Surrogate-model predictions

- Ca(001)–Ta-terminated Ta$_2$B(001) interface: estimated r²SCAN+rVV10 (remark: this method has passed no lab check, and failed one on pairs that react) separation work 2.05 J/m²
- hexagonal Mg(0001) grown on hexagonal LaZn$_5$(10-10): estimated r²SCAN+rVV10 ideal work of separation (W$_{sep}$) 1.8 J/m²
- Ti(0001) on ThO2(111) (fluorite structure): estimated r²SCAN+rVV10 (remark: this method failed a lab check: a work of adhesion's change between two substrates) separation work 1.86 J/m²
- α-MoGe$_2$(001) grown on hexagonal ZnO(10-10): estimated r²SCAN+rVV10 (remark: this method failed a lab check: work of separation) ideal work of separation (W$_{sep}$) 1.64 J/m²
- rutile RuO$_2$(110) grown on rhombohedral BaGeF$_6$(01-12): estimated r²SCAN+rVV10 (remark: this method failed a lab check: work of separation) ideal work of separation (W$_{sep}$) 0.54 J/m²
- Pm-3m HoRh(100) on I4/m Nb4N5(001): estimated r²SCAN+rVV10 ideal work of separation (W$_{sep}$) 3.15 J/m²
- Pmmn RuB2(001) on Pm-3m LiTl(111): estimated r²SCAN+rVV10 ideal work of separation (W$_{sep}$) 2.37 J/m²
- P63/mmc Sr(10-10) on Pm-3m TmTl(100): estimated r²SCAN+rVV10 ideal work of separation (W$_{sep}$) 1.74 J/m²
- TiO$_2$(110) (P4$_2$/mnm) grown on stannite Ag$_2$ZnSnS$_4$(103): estimated r²SCAN+rVV10 ideal work of separation (W$_{sep}$) 0.4 J/m²
- monoclinic Pd$_5$B$_2$(100) grown on cubic Si(110): estimated r²SCAN+rVV10 (remark: this method failed a lab check: work of separation) ideal work of separation (W$_{sep}$) 3.13 J/m²
- CsCl-type HoHg(110) grown on cubic CoSi(110): estimated r²SCAN+rVV10 ideal work of separation (W$_{sep}$) 2.7 J/m²
- cubic Rb$_2$O(110) grown on cubic SrTiO$_3$(110): estimated r²SCAN+rVV10 ideal work of separation (W$_{sep}$) 0.74 J/m²